Estimated by a model fitted to DFT

When NbB₂ (0001) on a Ta₂GaC (0001) substrate is calculated with ML-predicted r²SCAN+rVV10, the work of separation is 6.71 J/m².
We ran ML-predicted r²SCAN+rVV10 on CuAl₂ (110) on a LiPd (10-11) substrate and found that its work of separation is 2.67 J/m².
We ran ML-predicted r²SCAN+rVV10 on the interface between In (101) and YB₂ (10−11) (remark: this method has passed no lab check, and failed one on pairs that react) and found that its work of separation is 1.87 J/m².
When Sc(0001) on HfC(001) (rock salt structure) is calculated with ML-predicted r²SCAN+rVV10 (remark: this method has passed no lab check, and failed one on pairs that react), the work of separation is 2.81 J/m².
We ran ML-predicted r²SCAN+rVV10 on Yb (100) on a MoGe₂ (101) substrate and found that its work of separation is 2.56 J/m².
We ran ML-predicted r²SCAN+rVV10 on ZrGe₂ (010) on a NbAu₂ (10-11) substrate and found that its work of separation is 3.02 J/m².
We ran ML-predicted r²SCAN+rVV10 on SiC₂N₄ (100) on a Ba₂ZnAs₂ (010) substrate and found that its work of separation is 0.83 J/m².
When CoSi (110) on a NbRh₃ (110) substrate is calculated with ML-predicted r²SCAN+rVV10, the work of separation is 4.52 J/m².
When Ca (100) on a RbYS₂ (10-11) substrate is calculated with ML-predicted r²SCAN+rVV10 (remark: this method failed a lab check: work of separation), the work of separation is 0.46 J/m².
We ran ML-predicted r²SCAN+rVV10 on Ta₆S (100) on a Sr₂B₂O₅ (101) substrate (remark: this method failed a lab check: work of separation) and found that its work of separation is 1.19 J/m².
We ran ML-predicted r²SCAN+rVV10 on BaPdS₂ (010) on a ScAl₃N₄ (010) [wurtzite (11-20)] substrate and found that its work of separation is 0.83 J/m².
When I4/mcm Mo5Ge3(110) on Pm-3m HoRh(111) is calculated with ML-predicted r²SCAN+rVV10, the work of separation is 3.65 J/m².
We ran ML-predicted r²SCAN+rVV10 on Pm-3m TiRe(100) on Imm2 SrSi6N8(110) (remark: this method failed a lab check: work of separation) and found that its work of separation is 4.22 J/m².
When TaRu (101) on a Ba₂SnO₄ (001) substrate is calculated with ML-predicted r²SCAN+rVV10 (remark: this method failed a lab check: work of separation), the work of separation is 1.83 J/m².
When Cmcm ScSi(010) on P213 PdGa(110) is calculated with ML-predicted r²SCAN+rVV10, the work of separation is 2.82 J/m².
When Ta₂C (01-11) on a V₃S (110) substrate is calculated with ML-predicted r²SCAN+rVV10, the work of separation is 3.33 J/m².
When HfW₂ (110) on a RbNdS₂ (10-14) substrate is calculated with ML-predicted r²SCAN+rVV10 (remark: this method failed a lab check: work of separation), the work of separation is 1.6 J/m².
We ran ML-predicted r²SCAN+rVV10 on Ni₃Sn₄ (001) on a KSmS₂ (10-14) substrate (remark: this method failed a lab check: work of separation) and found that its work of separation is 0.75 J/m².
We ran ML-predicted r²SCAN+rVV10 on R-3 La4Ti3O12(0001) on P63/mmc WS2(0001) and found that its work of separation is 0.53 J/m².
When Pm-3m RuAl(110) on Pm-3m FeCo(110) is calculated with ML-predicted r²SCAN+rVV10, the work of separation is 4.24 J/m².
When the interface between Pb (001) and rutile-type TiO₂ (100) is calculated with ML-predicted r²SCAN+rVV10 (remark: this method failed a lab check: a work of adhesion's change between two substrates), the work of separation is 0.44 J/m².
When Ho (0001) on a FeSn (0001) substrate is calculated with ML-predicted r²SCAN+rVV10, the work of separation is 3.22 J/m².
When Fd-3m YNi2(110) on P-3m1 La2O2Se(0001) is calculated with ML-predicted r²SCAN+rVV10 (remark: this method failed a lab check: work of separation), the work of separation is 1.78 J/m².
We ran ML-predicted r²SCAN+rVV10 on Fe₃Al (100) on a RbMnF₃ (100) substrate (remark: this method failed a lab check: work of separation) and found that its work of separation is 1.8 J/m².
When the interface between CuPd (110) and BiOCl (001) is calculated with ML-predicted r²SCAN+rVV10 (remark: this method failed a lab check: a work of adhesion's change between two substrates), the work of separation is 0.62 J/m².
When InBi (001) on a ScPt₃ (100) substrate is calculated with ML-predicted r²SCAN+rVV10, the work of separation is 2.63 J/m².
When VTc (100) on a PbTe (110) substrate is calculated with ML-predicted r²SCAN+rVV10 (remark: this method failed a lab check: work of separation), the work of separation is 2.22 J/m².
When Pd₇Se₄ (100) on a NiGe (011) substrate is calculated with ML-predicted r²SCAN+rVV10, the work of separation is 2.42 J/m².
When TiSi (001) on a Ni₃Si (110) substrate is calculated with ML-predicted r²SCAN+rVV10, the work of separation is 4.01 J/m².
When NbTe₂ (20-1) on a monoclinic MoO₂ (10-1) substrate is calculated with ML-predicted r²SCAN+rVV10, the work of separation is 0.36 J/m².
When CuAl₂ (101) on a VP (10-10) substrate is calculated with ML-predicted r²SCAN+rVV10, the work of separation is 2.12 J/m².
We ran ML-predicted r²SCAN+rVV10 on Pt (100) on a CaSO₄ (001) substrate (remark: this method failed a lab check: work of separation) and found that its work of separation is 0.47 J/m².